Estimated by a model fitted to DFT

Compound & Method & Separation work [J/m2] \\
\hline
Pm-3m HoMg(100) on Fm-3m YH2(111) & ML-r2SCAN+rVV10 & 1.52 \\
film of Pnnm InS (010) on Fd$\bar{3}$m Ge (111) & ML-r2SCAN+rVV10 & 1.36 \\